Estimated by a model fitted to DFT

{"compound": "beta-Si3N4", "system": "Y_{Si}–Na_{i}", "method": "surrogate HSE06", "pair binding energy (positive means attraction) for Fermi level at the conduction band minimum [eV]": 0.14}
{"compound": "InGaZnO4", "space_group": "P2/m, #10", "system": "Si_{Ga}–Y_{Ga}, ordered alloy", "method": "estimated HSE06", "pair binding energy (positive means attraction) for (Si_{Ga}-Y_{Ga})^+ from Si_{Ga}^+ + Y_{Ga}^0 [eV]": 0.18}
{"compound": "GaAs", "system": "Cr_{i}–F_{i}", "method": "surrogate HSE06", "pair binding energy (positive means attraction) for (Cr_{i}-F_{i})^0 from Cr_{i}^+ + F_{i}^- [eV]": 0.65}
{"compound": "baddeleyite-type HfO2", "system": "Ba_{Hf}–N_{i}", "method": "estimated HSE06", "pair binding energy (positive means attraction) for (Ba_{Hf}-N_{i})^5- from Ba_{Hf}^2- + N_{i}^3- [eV]": -0.73}
{"compound": "sapphire (Al2O3)", "system": "Be_{Al}–Ca_{Al}", "method": "ML-HSE06", "pair binding energy (positive means attraction) for (Be_{Al}-Ca_{Al})^2+ from Be_{Al}^+ + Ca_{Al}^+ [eV]": 0.88}
{"compound": "monoclinic ZrO2", "system": "Sr_{Zr}–Na_{i}", "method": "estimated HSE06", "pair binding energy (positive means attraction) for Fermi level at the conduction band minimum [eV]": 0.43}
{"compound": "wurtzite GaN", "space_group": "P63mc", "system": "Mn on Ga's site next to interstitial vanadium (V, which isn't a vacancy)", "method": "surrogate HSE06", "pair binding energy (positive means attraction) for (Mn_{Ga}-vanadium_{i})^3+ from Mn_{Ga}^0 + vanadium_{i}^3+ [eV]": 0.64}
{"compound": "Ge", "system": "C_{Ge}–K_{i}", "method": "surrogate HSE06", "pair binding energy (positive means attraction) for (C_{Ge}-K_{i})^+ from C_{Ge}^0 + K_{i}^+ [eV]": -0.05}
{"compound": "alpha-quartz SiO2", "space_group": "P3221", "system": "As on Si's site next to Sr on Si's site", "method": "surrogate HSE06", "pair binding energy (positive means attraction) for Fermi level at the valence band maximum [eV]": -0.19}
{"compound": "ordered Hf0.5Zr0.5O2", "space_group": "Pc, #7", "system": "C_{Zr}–Na_{Hf}, ordered alloy", "method": "ML-estimated HSE06", "pair binding energy (positive means attraction) for (C_{Zr}-Na_{Hf})^0 from C_{Zr}^0 + Na_{Hf}^0 [eV]": 1.75}
{"compound": "bixbyite In2O3", "space_group": "Ia-3", "system": "Zn on In's site next to interstitial Co", "method": "ML-predicted HSE06", "pair binding energy (positive means attraction) for (Zn_{In}-Co_{i})^+ from Zn_{In}^- + Co_{i}^2+ [eV]": 1.39}
{"compound": "AlN", "system": "Mg_{Al}–Mn_{i}", "method": "surrogate HSE06", "pair binding energy (positive means attraction) for (Mg_{Al}-Mn_{i})^2+ from Mg_{Al}^- + Mn_{i}^3+ [eV]": 2.17}
{"compound": "4H-SiC", "space_group": "P63mc", "system": "Cl on C's site next to O on C's site", "method": "estimated HSE06", "pair binding energy (positive means attraction) for (Cl_{C}-O_{C})^5+ from Cl_{C}^3+ + O_{C}^2+ [eV]": -2.2}
{"compound": "Si", "system": "Sc_{Si}–Co_{i}", "method": "surrogate HSE06", "pair binding energy (positive means attraction) for (Sc_{Si}-Co_{i})^0 from Sc_{Si}^- + Co_{i}^+ [eV]": 0.8}
{"compound": "rutile SnO2", "system": "N_{O}–Si_{Sn}", "method": "surrogate HSE06", "pair binding energy (positive means attraction) for (N_{O}-Si_{Sn})^4+ from N_{O}^4+ + Si_{Sn}^0 [eV]": 1.57}
{"compound": "GaP", "system": "La_{Ga}–V_{Ga}", "method": "estimated HSE06", "pair binding energy (positive means attraction) for (La_{Ga}-V_{Ga})^- from La_{Ga}^0 + V_{Ga}^- [eV]": 0.84}
{"compound": "ZnTe", "system": "Br_{Te}–Fe_{Zn}", "method": "surrogate HSE06", "pair binding energy (positive means attraction) for (Br_{Te}-Fe_{Zn})^+ from Br_{Te}^+ + Fe_{Zn}^0 [eV]": 0.28}